Output of a DFT surrogate for real and hypothetical materials:

When the (0001) surface of Ca5Nb4O15 (P-3m1) is calculated with ML-RPBE, the adsorption energy of O by RPBE is 3.45 eV.